formula & symmetry & method & result \\
\hline
Co$_{9}$LuSi$_{2}$ & #141 & ML-r2SCAN & states at Fermi level 0.76 per eV per atom \\
C$_{4}$Li$_{6}$O$_{2}$S$_{2}$ & #2 & ML-r2SCAN+rVV10 shifted to the HSE06 gap & direct absorption at 589 nm 0.0 per μm \\